formula	symmetry	system	functional	ionization potential [eV]
BaCa3F8	Pm-3m	(110) surface, from the bulk band edges	ML-DFT (r2SCAN)	7.37
Na3LiCe2S6 (001)	C2/m, no. 12	from the bulk band edges	ML-hybrid DFT (HSE06)	5.05
MnZn4PdO8 (31-3)	C2/c, no. 15	from the bulk band edges	ML-hybrid DFT (HSE06)	7.09
CuTi2O2(AsO4)2 (001)	P21/c, no. 14	from the bulk band edges	ML-DFT (r2SCAN)	7.08
lithium magnesium orthosilicate (001)	I-4m2, no. 119	from the bulk band edges	ML-DFT (r2SCAN)	5.32
CaHg2O3 (10-2)	C2, no. 5	from the bulk band edges	ML-DFT (r2SCAN)	5.61
nickel antimonate (11-1)	P-1, no. 2	from the bulk band edges	ML-r²SCAN+U	7.97
Ce(ClO4)2·3H2O	P63/m	(10-10) surface, from the bulk band edges	ML-DFT (r2SCAN)	8.04
B7AsP6 (01-12)	R3, no. 146	from the bulk band edges	ML-hybrid DFT (HSE06)	5.58
MgMoN2 (010)	Pna21, no. 33	from the bulk band edges	ML-hybrid DFT (HSE06)	4.03
Mg3Sn(CO3)4 (0001)	R32, no. 155	from the bulk band edges	ML-hybrid DFT (HSE06)	6.59
Al2SbP (112)	P-4m2, no. 115	from the bulk band edges	ML-hybrid DFT (HSE06)	5.33